ML estimates for materials that may not exist

At the ML-DFT-r2SCAN level, LiNb2O5 in P-1 (remark: without LO-TO splitting) shows a highest phonon wavenumber at q = 0 (without LO–TO splitting) of 820 cm-1.
At the ML-r²SCAN+rVV10 with HSE06 band edges level, InSe (0001) [P6₃/mmc] with a SiSe₂ (010) overlayer shows a valence-band offset (film minus the substrate) of -0.63 eV.
According to ML-r²SCAN with HSE06 band edges, Ir_P in Cu1 In3 P2 Te2 in Cmm2, No. 35 (remark: further charges may be stable) has a trap level Et − Ev (0/−1) of 0.39 eV.
According to ML-DFT-r2SCAN, amorphous Si₀.₆₈Sr₀.₃₂O₁.₁₂N₀.₃₇₃ (remark: a learned potential made the glass) has a ΔEf of -2.56 eV atom⁻¹.
According to ML-DFT-HSE06, Ni_Al in Al3 As5 Sr3 in R3̄c, No. 167 (remark: further charges may be stable) has a trap level Et − Ev (0/−1) of 0.24 eV.
At the ML-DFT-r2SCAN level, the Sb1 Zr3(1 1 0) surface in P4₂/n, No. 86 shows a workfunction of 3.40 eV.
According to ML-DFT-r2SCAN, an amorphous SiO₂/HfO₂ gate stack with 75% Ba–25% Nd oxide dipole layer (remark: a learned potential made the glass; this method failed a lab check; the HfO2 is largely crystalline) has a Vth shift of -1.200 V.
At the ML-DFT-r2SCAN level, the Ru host with As solute at T = 850 K shows an intergranular segregation free energy of -0.93 eV.
According to ML-r²SCAN+rVV10 with HSE06 band edges, a film of CuAu₃ (110) on PbSe (100) (remark: this method failed a lab check) has an electron barrier height of -0.16 eV.
According to ML-DFT-r2SCAN, amorphous N43Si33Ca24 oxide (remark: a learned potential made the glass) has a static dielectric constant of 7.46.
According to ML-r²SCAN with HSE06 band edges, an AuCu₃/GaAs (001) stack (remark: this method failed a lab check) has an electron barrier height of 0.72 eV.
According to ML-r²SCAN with HSE06's shift, amorphous La59Y22Al19 oxynitride with 7% N (remark: a learned potential made the glass; this method failed a lab check) has an estimated Tauc gap of 3.91 eV.
According to ML-DD-RSH-CAM, Mg_In in Ag1 Hg1 In1 Se3 in Cm, No. 8 (remark: further charges may be stable) has a trap level Et − Ev (0/−1) of 0.02 eV.
According to ML-DFT-r2SCAN, amorphous 28.9Al₂O₃-23.7La₂O₃-22.8Sc₂O₃-24.6SrO (mol%) (remark: a learned potential made the glass) has a ΔEf of -3.41 eV atom⁻¹.
According to ML-DFT-HSE06, O8 Po1 Sr1 Y2 Zn1 in P1̄, No. 2 has an estimated band-gap energy of 2.80 eV.
At the ML-DFT-r2SCAN level, amorphous SiO2/HfO2 with an oxide layer of 50% Ra and 50% Zr (remark: a learned potential made the glass; this method failed a lab check; the HfO2 is largely crystalline) shows a Vth shift of -0.739 V.